According to ML-r2SCAN, C₁₂H₂₄AtLiO₆ (space group R3̄) has a r²SCAN bandgap excluding SOC of 4.07 eV.

According to ML-r2SCAN, RbUNbO₆ (rubidium uranium niobium oxide) (space group P2₁/c) has a r²SCAN bandgap excluding SOC of 2.51 eV.